Every entry in this file is a machine-learned estimate of what the listed functional would return, not a calculated or measured result. Some random noise has been added.

For one Mg atom in place of a host Si atom sitting between the IrGa film and the Si(110) surface (remark: an idealized interface), the dopant segregation energy (best interface site relative to the semiconductor interior, negative if the interface is preferred) at the surrogate r2SCAN level of theory is about -3.8 eV.
The interfacial segregation energy for a substitutional Zn atom at the plane of contact between HfNi2Si2 and Si(111) (remark: an idealized interface), according to surrogate r2SCAN, is about -1.2 eV.
In the case of the Mg-on-Si substitution at the interface that Si(110) forms with Sr5Ge3 (relaxed from COD 8101451) (remark: an idealized interface), the segregation energy per atom (most stable interface position minus a position inside the semiconductor) from surrogate r2SCAN is -3.1 eV.
The surrogate r2SCAN functional places the bulk-to-interface segregation energy for a single C atom replacing Si at the interface of Si(110) with an overlayer of AuSn (remark: an idealized interface) at -0.70 eV.
Q: What is the surrogate r2SCAN segregation energy (best interface site versus semiconductor bulk, negative values favour pile-up) for substitutional Bi at the interface that Ge(111) forms with PtSi (remark: an idealized interface)? A: -1.2 eV.
The predicted dopant segregation energy (best interface site relative to the semiconductor interior, negative if the interface is preferred) for the NbO/Ge(111) heterointerface hosting In at a site normally held by Ge (remark: an idealized interface), using surrogate r2SCAN, is about -1.83 eV.
For a system consisting of C substituting for Si at the buried interface of ScGa2-covered Si(001) (remark: an idealized interface), the surrogate r2SCAN interfacial dopant segregation energy is -1.01 eV.
The surrogate r2SCAN data give the dopant segregation energy for an interstitial Sc atom at the junction of Tl (hcp) and SiGe(110) (remark: an idealized interface) as -2.2 eV.
Our surrogate r2SCAN estimate of the segregation energy (energy change on moving the dopant from inside the semiconductor to its most stable interface site) for N on a host lattice site at the Si(001) face beneath a layer of amorphous Sn0.6Zn0.4O1.6 (remark: an idealized interface; a learned potential made the glass) is -1.19 eV.
Going by surrogate r2SCAN, the dopant segregation energy (best interface site relative to the semiconductor interior, negative if the interface is preferred) for the Fe_i defect at the buried interface of Ni-covered Si(001) (remark: an idealized interface) should be about -1.8 eV.
If surrogate r2SCAN is used for the Li interstitial at the Mo8P5/Si(111) interface (remark: an idealized interface), the resulting minimum segregation energy (interface minus semiconductor interior, at the most favourable site) is about -1.28 eV.
